Approximate values: calculated results with some random noise added.

The E_b (Li_Mg^-1 + H_i^+1 -> (Li_Mg-H_i)^0, positive = bound) for a nearest-neighbor Li_Mg–H_i pair in magnesium monoxide, according to approximate r2SCAN, is about 1.52 eV.
We report the approximate HSE06 trap level E_t − E_v (+1/+2) for a nearest-neighbor N_O–Cu_i pair in α-quartz silicon(IV) oxide (#154) as about 0.7 eV.
The short answer is that the approximate HSE06 (VASP, unrelaxed) segregation energy ΔE_seg vs. bulk for In substituting for Si in plane 2 (site 4, 4 Si neighbors) at the a-Mo0.33Si0.67/Si interface, sample 2 is -0.42 eV.
Approximate r2SCAN+rVV10 predicts the work of interfacial separation for the Zr2Si(211)/YInO3(11-20) interface (remark: this method failed a lab check: work of separation) to be 2.45 J/m^2.
Within approximate HSE06 with spin–orbit coupling, the conduction band offset E_c(Cd0.9375Mg0.0625S0.9375Te0.0625) − E_c(In0.9375Ga0.0625P) for In0.9375Ga0.0625P/Cd0.9375Mg0.0625S0.9375Te0.0625 on InP(110) (remark: this method failed a lab check: barrier for electrons) comes to about 0.04 eV.
Density functional theory with approximate HSE06 puts the E_b (Fermi level in the middle of the gap, positive = bound) for F on O's site next to a vacancy of O in rutile SnO2 (P42/mnm) at about -0.63 eV.
Method: approximate PBE0; property: E_b (F_O^+1 + v_Al^+1 -> (F_O-v_Al)^+2, positive = bound); structure: a nearest-neighbor F_O–v_Al pair in rhombohedral perovskite lanthanum aluminum oxide (remark: the host may rearrange around F_O–v_Al(+2); the host may rearrange around v_Al(+1)); value: 0.8 eV.
At the approximate r2SCAN (VASP, unrelaxed) level, the ΔΦ_Bn for S for Ge in plane 5 (site 8, with 1 Ge and 3 Si as neighbours) at a contact of amorphous Ti0.50(Si,Ge)0.50 on Si0.5Ge0.5, wide sample 3 is about -0.6 eV.
The approximate r2SCAN data give the segregation energy per point defect for a Σ27(115) iridium grain boundary with boron segregated to interstitial position 1, sulfur to the spacious substitutional position and silicon to the tight one as -1.4 eV.
Turning to a film of CoSn2(110) on SrTiN2(001) (remark: this method failed a lab check: a barrier's change between two metals on one substrate), the approximate r2SCAN+rVV10 with HSE06 band edges electron barrier height amounts to about 0.9 eV.
Entry for the Ge/Si(111) heterojunction with O incorporated interstitially at the interface (1.95×10¹⁴ per cm²): approximate r2SCAN segregation energy from bulk Ge = about -1.3 eV.
Evaluating the upper bound to the energy barrier for 2D migration in the (1 0 0) plane for the chlorine–vacancy pair moving on the oxygen sublattice in θ-aluminium oxide (3+ charge state) with approximate r2SCAN gives about 3.09 eV.
Based on approximate r2SCAN, the impurity-vacancy binding energy (positive for attraction) for the vanadium–vacancy pair moving on the tungsten sublattice in wolfram is estimated at about 0.0 eV.
For a nearest-neighbor C_N–Ti_Al pair in aluminium nitride (remark: C_N–Ti_Al(+4) may not be converged), the trap depth E_c − E_t (+1/+4) expected from approximate HSE06 is 5.90 eV.
The value we adopt for the approximate r2SCAN+rVV10 with HSE06 band edges valence band offset E_v(PbTiO3) − E_v(Si3N4) of the cubic PbTiO3(110)/trigonal Si3N4(10-10) heterojunction is about -1.1 eV.
Applied to the SrCaSn(100)/CaAl4O7(100) heterojunction, approximate r2SCAN+rVV10 with HSE06 band edges gives the valence band offset E_v(SrCaSn) − E_v(CaAl4O7) as about 4.3 eV.
